Approximate values from a learned model for materials that may not exist

Formula  Symmetry  System  Method  Isotopically pure κph [W/mK]
iron vanadium oxide (FeVO4)  C2/m, no. 12  at T = 300 K  ML-r²SCAN+U  6.0